Estimated by a model fitted to DFT

| Compound | Space group | System | Functional | Remark | Result |
|---|---|---|---|---|---|
| HfSiO4 | I41/amd | Cd replacing a Si atom beside substitutional As on the Si sublattice | estimated HSE06 | shallow levels aren't counted | ε(+1/0) − E_V 1.01 eV |
| hexagonal GaN | - | complex of a nitrogen interstitial and a Ni_i interstitial | estimated HSE06 | shallow levels aren't counted | thermodynamic +3/+2 level above the valence band 0.06 eV |
| wurtzite AlN | - | interstitial Li atom and Zn occupying one Al site side by side | ML-predicted HSE06 | shallow levels aren't counted | ε(+1/0) referenced to the valence band edge 0.29 eV |
| 3C-SiC | - | nearest-neighbor pair of indium on the carbon site and arsenic in place of one silicon atom | ML-HSE06 | shallow levels aren't counted | thermodynamic +2/+1 level above the valence band 0.41 eV |
| bixbyite In2O3 | - | complex of the Sc-on-In substitution and a single In vacancy at nearest-neighbour separation | ML-HSE06 | shallow levels aren't counted | location of ε(+1/0) above the valence band edge 1.02 eV |
| HfO2 | Pca21 | single P atom replacing Hf directly beside substitutional Zr on the Hf site | surrogate HSE06 | shallow levels aren't counted | energy of the +1/-1 transition above the valence band top 4.2 eV |
| α-quartz SiO2 | - | interstitial Cu next to interstitial H | ML-estimated HSE06 | shallow levels aren't counted | ε(0/-2) − E_V 7.19 eV |
| monoclinic ZrO2 | - | Li_Zr-Si_O complex | ML-estimated HSE06 | shallow levels aren't counted | transition level above valence band (+1/-1) 3.65 eV |
| θ-Al2O3 | C2/m | B on Al's site next to interstitial F | surrogate HSE06 | shallow levels aren't counted | (+1/0) level measured from the valence band maximum 0.96 eV |
| cubic diamond (C) | - | Pt in place of one C atom beside B at a C site | ML-HSE06 | shallow levels aren't counted | +1/0 ionization level above the VBM 1.53 eV |
| cuprite Cu2O | - | one Sc atom in place of a host Cu atom and Ga at a site normally held by O on neighbouring sites | estimated HSE06 | shallow levels aren't counted | thermodynamic charge transition level (+1/0) from the valence band 1.73 eV |
| rhombohedral perovskite lanthanum aluminum oxide | - | pair made of a vanadium interstitial and an iron atom occupying a lanthanum lattice site | ML-estimated HSE06 hybrid DFT | shallow levels aren't counted | charge-state transition level (+/0) referenced to the VBM 3.39 eV |
| A-La2O3 | - | C_O-V_O pair | ML-HSE06 | shallow levels aren't counted | +6/+4 level, VBM-referenced 2.65 eV |
| HfZrO4 | Pc | Ti occupying one Hf site and Br at a site normally held by O side by side, an ordered alloy | ML-HSE06 | shallow levels aren't counted | 0/-1 level relative to the VBM 4.8 eV |
| beta-Ga2O3 | - | B on Ga's site next to interstitial Cl | estimated HSE06 | shallow levels aren't counted | +2/+1 charge-state transition energy above the VBM 0.37 eV |
| zinc-blende CdTe | - | Hf_Cd-Nb_Cd pair | ML-estimated HSE06 | shallow levels aren't counted | thermodynamic +3/+2 level above the valence band 0.84 eV |